Predictions of a model fitted to DFT for materials that may not exist (not first-principles results)

Within ML-r²SCAN, Pd3Ti(PO4)4 in Pm is found to have an effective mass of holes of 3.01 mₑ.

Within ML-r²SCAN, AgCdRb$_{2}$KAs$_{2}$ in P2$_{1}$/m is found to have an effective mass of holes of 1.69 mₑ.

KCeCdAgO4 in P2/m was studied in ML-r²SCAN, where its effective mass of holes equals 2.59 mₑ.

NbSe$_{3}$O$_{9}$ in Cc was studied in ML-r²SCAN, where its effective mass of holes equals 8.8 mₑ.

AlLi$_{2}$BS$_{4}$ in I$\bar{4}$ was studied in ML-r²SCAN, where its effective mass of holes equals 1.03 mₑ.

VAg$_{2}$FrO$_{4}$ in I$\bar{4}$2m was studied in ML-r²SCAN, where its effective mass of holes equals 1.44 mₑ.

Within ML-r2SCAN+rVV10, Lu$_{2}$SnSe$_{4}$ in Pnma is found to have an effective mass of holes of 0.92 mₑ.

Within ML-r2SCAN+rVV10, C$_{5}$H$_{3}$NO$_{3}$S in Pna2$_{1}$ is found to have an effective mass of holes of 6.0 mₑ.

Within ML-r²SCAN, V$_{2}$ZnO$_{6}$ in Amm2 is found to have an effective mass of holes of 2.66 mₑ.

Within ML-r2SCAN+rVV10, Cs$_{2}$GeSbS$_{4}$I in P2$_{1}$ is found to have an effective mass of holes of 2.88 mₑ.

Ba$_{3}$Cs$_{2}$I$_{8}$ in C2/m was studied in ML-r2SCAN+rVV10, where its effective mass of holes equals 6.3 mₑ.

TlNa$_{7}$H$_{13}$NCl$_{4}$ in Pa$\bar{3}$ was studied in ML-r2SCAN+rVV10, where its effective mass of holes equals 3.5 mₑ.

Within ML-r2SCAN+rVV10, NiSi$_{8}$As$_{8}$S$_{7}$ in P2$_{1}$ is found to have an effective mass of holes of 1.91 mₑ.

Within ML-r2SCAN+rVV10, GdHAt2 in R3m is found to have an effective mass of holes of 0.92 mₑ.

CrSiF$_{6}$ in P$\bar{1}$ was studied in ML-r2SCAN+U+rVV10, where its effective mass of holes equals 19.4 mₑ.

Within ML-r2SCAN+rVV10, AgLiSrSe$_{2}$ in I4/mmm is found to have an effective mass of holes of 0.63 mₑ.